Rough figures, taken from calculations and perturbed at random.

Approximate DFT-r2SCAN predicts the band offset shift (GaP − Si) for GaP on Si(001) with Pb incorporated on Si sites at the interface (0.84×10¹⁴ cm⁻²) to be 0.06 eV.
Estimated ΔE vs. main interface site (Ga site, GaAs atomic layer 8) for Mn replacing Ga or In at the interface of In$_{0.5}$Ga$_{0.5}$P grown on GaAs(001) (1.56×10¹⁴ cm⁻²) (approximate DFT-r2SCAN): about 0.26 eV.
Applied to Nb-vacancy-assisted migration of Nb-site In in columbium (Nb), approximate DFT-r2SCAN gives the energy at the top of the highest solute-atom jump as about 0.70 eV.
The conduction band step from In$_{0.3125}$Ga$_{0.6875}$P to Al$_{0.9375}$Ga$_{0.0625}$As that approximate HSE06 + spin-orbit coupling assigns to Ga$_{0.6875}$In$_{0.3125}$P/Ga$_{0.0625}$Al$_{0.9375}$As grown on In$_{0.3125}$Ga$_{0.6875}$P(001) is -0.3 eV.
The approximate DFT-HSE06 functional places the metastable (+5/+6) thermodynamic transition level below the conduction band edge for the (N$_\text{O}$–La$_\text{Zr}$) defect complex in ordered Hf$_{0.5}$Zr$_{0.5}$O$_2$ (Pc, No. 7, modeled as an ordered alloy) (remark: the host may rearrange around La_Zr–N_O(+6); La_Zr–N_O(+6) may not be converged) at 4.4 eV.
The approximate DFT-r2SCAN result for the energy at the top of the highest solute-atom jump of Ti-vacancy-assisted migration of Ti-site Mn in titanium(IV) carbide (TiC) (Fm$\bar{3}$m, No. 225, rock-salt) (remark: The search reached its limit of time before it had tried every likely hop, so a lower path is likelier than usual; The C atoms round a vacancy of Ti can bond to each other in many ways, of which a search meets only some) is about 4.7 eV.
The approximate DFT-HSE06 data give the segregation energy E$_{seg}$ from the InP interior for Fe replacing Al or In at the interface of In$_{0.5}$Al$_{0.5}$As grown on InP(001) (1.43×10¹⁴ cm⁻²) as -0.04 eV.
If approximate DFT-r2SCAN is used for Hf-vacancy-assisted migration of Hf-site Y in hafnium(IV) oxide (HfO$_2$) (Pca2$_1$, No. 29, polar orthorhombic, q=-5) (remark: The r2SCAN search in the smaller supercell gave a path whose top lies 0.7 eV above this path's highest saddle in that same cell; The guest and the vacancy have formal charges of one sign, so they may repel, and be kept together only by the definition), the resulting E$_m$ along [0 0 1] is about 2.78 eV.
